# Output of a DFT surrogate (not simulated directly)

We ran ML-r²SCAN on monoclinic Pt$_3$PdHgIn (space group C2/m) and found that its E$_{form}$ is -0.28 eV/atom.
When tetragonal ordered Ba$_{1.5}$Sr$_{0.5}$CdBr$_3$F$_3$ (space group P422) is calculated with ML-r2SCAN+rVV10, the E$_{form}$ is -2.94 eV/atom.